Surrogate-model predictions for known or invented materials (not calculations)

Calculations on NaNbO(O2) (space group C2/m, No. 12) with ML-DD-RSH-CAM with spin-orbit coupling yield an estimated band gap of 6.75 eV.
With ML-r2SCAN with HSE06 band edges, we obtain for an interstitial sulfur atom (S_i) in SrTeO4 (strontium tellurate) (space group Pbcn, No. 60) (in the growth that favours it most) (remark: further charges may be stable) a formation energy (E_F = E_g/2) of 3.61 eV.
With ML-r2SCAN, we obtain for amorphous germanium aluminum tantalum lanthanum oxide (Al/(Ge+Al+Ta+La) = 0.3, Ta/(Ge+Al+Ta+La) = 0.16, La/(Ge+Al+Ta+La) = 0.14) (remark: a learned potential made the glass) a formation energy of -2.76 eV per atom.
Calculations on the (001) surface plane of Rb2MgGeTe4 (space group C2/c, No. 15) with ML-r2SCAN+rVV10 yield a valence band maximum below the vacuum level of 4.61 eV.
With ML-r2SCAN, we obtain for crystalline Hf3Ti on amorphous Al2O3 (remark: a learned potential made the glass) an unrelaxed work of adhesion of 4.18 J/m².
Calculations on Li2YScCO2 (space group R3m, No. 160) with ML-r2SCAN (remark: without LO-TO splitting) yield an ω_max(Γ) of 673 cm^-1.
Calculations on V on Ta's site in Ta2VO6 (space group Pbcn) (in the growth that favours it most) with ML-r2SCAN+rVV10 with HSE06 band edges (remark: further charges may be stable) yield a formation energy (E_F = E_g/2) of 0.17 eV.
Calculations on amorphous bismuth silicon lanthanum oxide (Si/(Bi+Si+La) = 0.28, La/(Bi+Si+La) = 0.08) with ML-r2SCAN with HSE06's shift (remark: a learned potential made the glass; this method failed a lab check) yield an estimated optical band gap (Tauc) of 3.63 eV.
With ML-r2SCAN, we obtain for YCo4Si (space group Cmmm, No. 65) a Drude plasma frequency of 3.61 eV.
Calculations on amorphous Mo58Pb42 oxide with ML-r2SCAN+rVV10 (remark: a learned potential made the glass) yield a density ρ of 6.37 g/cc.
With ML-r2SCAN+rVV10 and HSE06, we obtain for C3H10Cu2N14 (space group P-1) a static ε_r of 4.89.
Calculations on K3YbSb3IO8 (space group P-1, No. 2) (at 300 K) with ML-r2SCAN yield an isotope-pure lattice thermal conductivity (LTC) of 1.23 W m⁻¹ K⁻¹.
With ML-r2SCAN and HSE06, we obtain for Gd3ZnAlO7 (space group C2/c, No. 15) a static ε_r of 17.9.
With ML-r2SCAN+rVV10 with HSE06 band edges, we obtain for P4/mmm FePt(001) on P4/nmm BaHCl(001) (remark: this method failed a lab check) an n-type Schottky barrier of 1.87 eV.
Calculations on the (121) surface plane of LuCrO3 (lutetium chromite) (space group Pnma, No. 62) with ML-r2SCAN+U+rVV10 yield a valence band maximum below the vacuum level of 5.45 eV.
Calculations on BaSrGeO4 (space group P2_12_12_1, No. 19) with ML-r2SCAN yield a G-modulus of 43.0 GPa.